Surrogate-model predictions

ML-estimated r2SCAN gives the C_Si–V_Si complex in NiSi2 [Fm-3m] (fluorite-type) a migration enthalpy of 1.63 eV.

ML-predicted r2SCAN predicts that interstitial P atoms [-1] in TiO2 (anatase) has an energy barrier for diffusion (excluding formation) of 1.48 eV.

surrogate r2SCAN predicts that mobile interstitial N in charge state -1 in SnO2 (rutile) has a kinetic barrier to long-range diffusion of 1.59 eV.

ML-estimated r2SCAN gives the Sb_C–V_C complex in the 0 charge state in C [Fd-3m] (diamond-cubic) a hopping barrier for long-range diffusion of 9.96 eV.

surrogate r2SCAN gives Bi migration by the interstitial mechanism in SiC [F-43m] (3C, charge 0) an energy barrier for diffusion (excluding formation) of 1.7 eV.

ML-predicted HSE06 gives migration of interstitial Sn in ZnTe [F-43m] (zinc-blende, charge +4) an energy barrier for diffusion (excluding formation) of 1.57 eV.

estimated r2SCAN predicts that Si on Al moving with a neighbouring V_Al carrying total charge -2 in AlAs (zinc-blende) has a rate-limiting migration barrier of 2.4 eV.

ML-r2SCAN gives vacancy-mediated Se diffusion in TaC [Fm-3m] (rock-salt, on Ta's site, paired with a vacancy of Ta) a long-range migration barrier of 5.04 eV.

ML-predicted r2SCAN gives the +2 state of vacancy-assisted S on O sites (with V_O) in bixbyite Y2O3 a hopping barrier for long-range diffusion of 1.91 eV.

surrogate r2SCAN predicts that the +1 state of interstitially diffusing Co in GeO2 (rutile) has a migration enthalpy of 0.6 eV.

estimated r2SCAN predicts that Ru-site P with an adjacent Ru vacancy in Ru (hcp) has a migration barrier of 1.77 eV.

ML-estimated HSE06 gives Au_int in charge state +2 in LaAlO3 (rhombohedral) a kinetic barrier to long-range diffusion of 1.85 eV.

ML-estimated r2SCAN gives the H_N–V_N complex in TaN (WC-type) a migration energy of 3.03 eV.

ML-estimated r2SCAN predicts that migration of interstitial Pt in BAs [F-43m] (zinc-blende, charge +1) has an activation energy for migration of 1.15 eV.

estimated r2SCAN gives Ta(Si) diffusing via V(Si) in TiSi2 (C54) a migration enthalpy of 1.57 eV.

ML-estimated r2SCAN predicts that the Mn_Si-V_Si pair in NiSi (orthorhombic) has an energy barrier for diffusion (excluding formation) of 1.72 eV.

ML-predicted HSE06 predicts that the +3 state of Mn_int in SiGe, ordered as zinc blende (the real alloy is random) has a migration enthalpy of 0.92 eV.

ML-r2SCAN predicts that vacancy-assisted N on O sites (with V_O) in charge state -1 in wurtzite ZnO has a hopping barrier for long-range diffusion of 2.71 eV.

ML-estimated r2SCAN predicts that migration of interstitial Pt in YF3 [Pnma] (orthorhombic, charge +2) has a long-range migration barrier of 1.98 eV.

ML-HSE06 gives Re_i^+3 in HfSiO4 (zircon-type) a long-range migration barrier of 1.43 eV.

ML-estimated r2SCAN predicts that P migration by the vacancy mechanism in Pt [Fm-3m] (fcc, on Pt's site, paired with a vacancy of Pt) has a migration barrier of 0.66 eV.

ML-estimated HSE06 gives Fe atom at an interstitial site [+3] in ZrO2 (tetragonal) a long-range migration barrier of 1.92 eV.

surrogate HSE06 gives B migration by the interstitial mechanism in Cu2O [Pn-3m] (cuprite, charge +3) an energy barrier for diffusion (excluding formation) of 1.09 eV.

ML-HSE06 gives Co(i), q = +2 in Ga2O3 [C2/m] (β-phase) a hopping barrier for long-range diffusion of 0.33 eV.

ML-r2SCAN gives vacancy-mediated Ge_B (V_B partner) in the -2 charge state in BN (zinc-blende) a rate-limiting migration barrier of 3.56 eV.

ML-r2SCAN gives diffusing Fe interstitials carrying total charge +1 in Si2N2O [Cmc21] (orthorhombic) a migration energy of 0.47 eV.

ML-estimated r2SCAN predicts that interstitial O atoms in charge state -2 in bulk 2H-MoS2 has an energy barrier for diffusion (excluding formation) of 1.61 eV.

surrogate HSE06 predicts that Cu in interstitial configuration [+1] in HfZrO4 [Pc] (ordered ferroelectric) has a migration barrier of 1.16 eV.

surrogate r2SCAN predicts that Pt atom at an interstitial site in charge state 0 in zinc-blende ZnS has a long-range migration barrier of 0.78 eV.

surrogate HSE06 predicts that interstitial H carrying total charge -1 in wurtzite GaN has a hopping barrier for long-range diffusion of 1.67 eV.

estimated HSE06 predicts that Mo interstitial in the 0 charge state in AlN (wurtzite) has a migration barrier of 2.39 eV.

surrogate r2SCAN predicts that Sn substituting C and migrating via a C vacancy in TiC [Fm-3m] (rock-salt) has a migration energy of 5.37 eV.